The following values are all machine-learning estimates of the named functional's results, rather than calculations or measurements. Some random noise has been added.

Note that the surrogate HSE06 pair binding energy (neutral charge states, negative if unbound) for an interstitial Cl atom in the first coordination shell of the Se_O substitutional defect in BeO (P63mc) is 0.73 eV.
The entry for the HfH2/Si(111) interface with an interstitial Mn atom (remark: an idealized interface) records the surrogate r2SCAN segregation energy per atom (most stable interface position minus a position inside the semiconductor) as -2.0 eV.
For reference, the surrogate r2SCAN interfacial segregation energy for a single N atom replacing Si at the interface of Fe3Si on Si(111) (remark: an idealized interface) is -1.06 eV.
For reference, the surrogate r2SCAN work of separation (relaxed, with the impurity staying on whichever surface gives the lower energy) for the Cu(111)/molybdenum disilicide-type WSi2(001) interface after the addition of C at 12.2 atoms per nm² (remark: not checked against measurements) is about 0.9 J/m2.
Evaluating the bulk-to-interface segregation energy for YH2 on Si(001) with an extra Co atom between lattice sites at the interface (remark: an idealized interface) with surrogate r2SCAN gives about -1.3 eV.
Surrogate r2SCAN | the ScPt3/Si(111) interface with the Mn_i defect (remark: an idealized interface) | dopant segregation energy | -1.6 eV
For a system consisting of the N monovacancy as a nearest neighbour of the Pd-on-B substitution in bulk hexagonal BN, the surrogate HSE06 pair binding strength (energy by which the neutral pair lies below its separate neutral constituents) is about 5.1 eV.
For the binding energy (drop in energy from two distant neutral defects to one neutral pair) of Mn occupying one Ge site and a single N interstitial on neighbouring sites in rutile GeO2, surrogate HSE06 yields about 1.9 eV.
Density functional theory with surrogate r2SCAN puts the best-site segregation energy for one In atom in place of a host Si atom in the interfacial region of NbGe2/SiGe(110) (remark: an idealized interface) at -0.8 eV.
Next is an interstitial Cu atom at the boundary between Si(110) and a film of NbGe2 (CrSi2 type) (remark: an idealized interface), where surrogate r2SCAN puts the dopant segregation energy (positive if the dopant prefers the semiconductor interior to every interface site) at -2.08 eV.
The value we adopt for the surrogate HSE06 binding energy (energy released when two neutral defects form a neutral pair) of substitutional Br on the O site with Fe at a site normally held by Mg as its nearest neighbour in rock-salt MgO is 1.84 eV.
The surrogate HSE06 value of the binding energy (drop in energy from two distant neutral defects to one neutral pair) for the nearest-neighbour configuration of one Ru atom in an interstitial position and Ni substituting for Ge in SiGe (F-43m) is 1.8 eV.
Surrogate HSE06 | Si on the Mo sublattice next to the Mn adatom in monolayer MoTe2 | neutral complex binding energy | 2.4 eV
For one As atom in place of a host Ge atom at the interface between TiSi2 (C54) and Ge(110) (remark: an idealized interface), the surrogate r2SCAN interfacial segregation energy (energy at the preferred interface site, taking the semiconductor interior as zero) is -1.3 eV.
